Learned estimates of DFT results for possibly hypothetical materials (not first-principles results):

Zr2VFe14Ge15 in I212121 was studied in ML-r2SCAN meta-GGA, where its plasma frequency equals 1.55 eV.